Approximate values from a learned model for possibly hypothetical materials (not first-principles results).

Compound	Space group	System	Functional	Remark	Result
TiSb₂/CdS(101̄0)	-	-	ML-DFT (r2SCAN)	-	interface energy per unit area 0.4 J/m2
Ta₉Ga₄Bi₂Pt₂C (101) surface	C2/m, no. 12	-	ML-RPBE	-	RPBE adsorption energy of C 1.4 eV
Rb3Al2As7P2	P2/c	-	ML-r²SCAN+rVV10	without LO-TO splitting	highest phonon wavenumber at q = 0 (without LO–TO splitting) 433 cm-1
Hg₀.₆₂₅Zn₀.₃₇₅Se–InAs heterointerface, strained to GaSb (110)	-	-	ML-HSE06 + SOC	this method failed a lab check	valence band offset (Hg₀.₆₂₅Zn₀.₃₇₅Se relative to InAs) -0.3 eV
Ca₀.₅Pb₀.₅Zr₀.₅Hf₀.₅O₃–K₀.₅Ag₀.₅TaO₃ heterointerface, strained to AgNbO₃ (001)	-	-	an ML model of a dielectric-dependent hybrid + SOC	this method failed a lab check	valence band offset (Ca₀.₅Pb₀.₅Zr₀.₅Hf₀.₅O₃ relative to K₀.₅Ag₀.₅TaO₃) 0.9 eV
PbNbSe₂	P6₃/mmc, no. 194	-	ML-r²SCAN+rVV10	-	estimated VBM–CBM gap 0.0 eV
ZrGaMo	Imma	(013) surface	ML-DFT (r2SCAN)	-	WF 4.0 eV
Sb5As2P3S5	Pnma	(101) surface, from the bulk band edges	ML-hybrid DFT (HSE06)	-	ionisation energy 5.4 eV
monolayer InSe on Zn(0001)	-	-	ML-r²SCAN+rVV10	-	unrelaxed work of separation W_sep 0.3 J/m2
La	I4₁/amd, no. 141	isolated Cu solute atom	ML-DFT (r2SCAN)	-	enthalpy of dissolution of the solute from its elemental form 0.4 eV
rhombohedral Ag₃AsSe₃(112̄0)/orthorhombic YFeO₃(001) interface	-	-	ML-r²SCAN+rVV10 with HSE06 band edges	-	valence band offset (Ag₃AsSe₃ relative to YFeO₃) 1.8 eV
amorphous Al48Si40Sc12 oxide	-	-	ML-DFT (r2SCAN)	a learned potential made the glass	ΔE_form -3.1 eV atom⁻¹